Compound & Symmetry & Method & Lowest of the three principal unscreened plasma energies [eV] \\
\hline
MnFeMg$_2$ & Cmmm, No. 65 & ML-DFT-r2SCAN & 3.34 \\